Predictions of a model fitted to DFT for known or invented materials (not first-principles results).

compound  space group  theory  resistivity times mean free path along worst axis [×10⁻¹⁶ Ω m²]
YMg15Si2B12  P31m  ML-r²SCAN  101
orthorhombic Ca7Hf4NiPtSr3  No. 35  ML-r²SCAN  73
rhombohedral In4Lu6Pd5Sc12  No. 146  ML-r²SCAN  55
hexagonal In2IrMn4Pd  No. 187  ML-r²SCAN  25.2
hexagonal B4HfRh3  No. 176  ML-r²SCAN  30.3
orthorhombic B20GeNb14Ti3  No. 47  ML-r²SCAN  27.0
orthorhombic Al14Sc7Sn10Zn5  No. 38  ML-r²SCAN  32.9
orthorhombic AgAu2Sn2  No. 71  ML-r²SCAN  13.2